Estimates, from a fitted model

# ML-estimated average volume per atom [Å³/atom]; ML-estimated Debye temperature Θ_D [K]
Gd16Ni13: 21.6 193
Ce5Si2Pd: 27.1 182
Bi<sub>0.7</sub>Au<sub>0.3</sub>: 27.1 128
ReTaS<sub>4</sub>: 18.47 231
Fe<sub>0.9</sub>Rh<sub>0.4</sub>SbV<sub>0.6</sub>: 16.53 274
ZnH<sub>2</sub> (zinc dihydride): 11.14 326
Ca<sub>4</sub>SbNi<sub>4</sub>: 21.6 284
Cd0.87Be0.13Se: 26.2 194